Sr2PtTeO6 [No. 12] / ML-r²SCAN / r2SCAN band gap without spin-orbit coupling 1.97 eV
Ca3SbAs [No. 59] / ML-HSE06 / clamped-ion polarisability 24.5 Å³ per formula unit
magnesium tellurite molybdate (MgMoTeO6) [No. 18], (001) facet / ML-r²SCAN / predicted forbidden gap width at the crystal surface 3.26 eV
Zn5MnF12 [No. 12] / ML-r2SCAN+U / highest spin moment in any atom-centred sphere 4.28 μ_B
Al2SbSe4 [No. 126] / ML-r2SCAN+rVV10 / atomic volume 26.0 Å^3/atom
KSbS2 [No. 14], neutral S vacancy (VS) / ML-r2SCAN+rVV10 / net magnetic moment of the vacancy supercell relative to the pristine supercell -0.001 μ_B
CaCu2F9 [No. 150] / ML-r²SCAN / vibrational Helmholtz energy A_vib at 1000 K -287 meV/atom
Sc4Pd2Zn [R-3m] / ML-r²SCAN / interband ε_2 at 1 eV 34.6